| Crystal | Space group | System | Theory | Remark | Result |
|---|---|---|---|---|---|
| Ti(10-11)/1L-GeS junction | - | - | ML-r2SCAN+rVV10 | - | unrelaxed work of adhesion 5.44 J m-2 |
| lanthanum scandium oxide LaScO3 | P63cm, No. 185 | scandium antisite on the lanthanum site (ScLa), in the growth regime where the defect forms most readily | ML-r2SCAN with HSE06 band edges | further charges may be stable | E_form (EF at midgap) 1.04 eV |
| TlCrTeO6 | C2/m | - | ML-r2SCAN, quasi-harmonic to first order | - | average linear CTE at 300 K (r2SCAN) 5.0 ×10⁻⁶ K⁻¹ |
| sodium ruthenium nitride Na5RuN2 | P-3m1, No. 164 | - | ML-DFT-PBEsol | - | heat of formation -0.12 eV per atom |
| Ca2MoO4(SiO3) | P2/c, No. 13 | barium substituting for calcium (BaCa) | ML-r2SCAN with HSE06 band edges | further charges may be stable | (+1/0) level relative to the valence band maximum 1.15 eV |
| magnesium rhodium phosphide MgRhP2 | Cmcm, No. 63 | (100) facet | ML-r2SCAN+rVV10 | - | surface energy σ 1.09 J m-2 |
| radium scandium oxide Ra3Sc2O6 | I4/mmm, No. 139 | - | ML-DFT (r2SCAN) | - | r2SCAN electronic dielectric constant 4.17 |
| C3H4ON2S | P-1, No. 2 | - | ML-r2SCAN+rVV10 | - | heat of formation -0.22 eV per atom |
| CoSn3Sb2PSe8 | P-6m2, No. 187 | - | ML-hybrid DFT (HSE06) | - | estimated Eg 0.11 eV |
| V-Zn compound VZn3 | Pm-3m, No. 221 | - | ML-DFT (r2SCAN) | - | estimated Eg 0.00 eV |
| a-La2O3–Al2O3–CaO (34.4 mol% La2O3, 25.6 mol% Al2O3, 40 mol% CaO) | - | - | ML-r2SCAN+rVV10 | a learned potential made the glass | formation energy per atom (E_form) -3.45 eV per atom |
| amorphous SiO2/HfO2 with an oxide layer of 75% Nd and 25% Ca | - | - | ML-DFT (r2SCAN) | a learned potential made the glass; this method failed a lab check; the HfO2 is largely crystalline | threshold-voltage change (ΔVTH) -0.693 V |
| Y2MoO6(100) grown on AgGaS2(110) | - | - | ML-r2SCAN+rVV10 with HSE06 band edges | - | VBO (Y2MoO6 relative to AgGaS2) -1.54 eV |
| a-MgO–La2O3 (78 mol% MgO, 22 mol% La2O3) | - | - | ML-DFT (r2SCAN) | a learned potential made the glass | zero-frequency dielectric constant 17.4 |
| amorphous Ta62Bi38 oxide | - | - | ML-r2SCAN+rVV10 | a learned potential made the glass | mass density 8.18 g/cm3 |
| barium scandium tantalum oxide Ba4ScTaO8 | Cmmm, No. 65 | (010) facet | ML-DFT (r2SCAN) | - | ionisation energy 3.35 eV |